Estimates from a network trained on simulations (not first-principles results).

We ran ML-r²SCAN on YbSi3GeN6 [Cc, #9] and found that its predicted Eg is 0.3 eV.
When Rb2U2ZrS6 [C2/m, #12] is calculated with ML-r2SCAN+rVV10, the predicted Eg is 0.0 eV.
When Ca3La5Se8 [R-3m, #166] is calculated with ML-r2SCAN+rVV10, the predicted Eg is 0.0 eV.
When In2GeN3 [P-3m1] is calculated with ML-r²SCAN, the predicted Eg is 0.0 eV.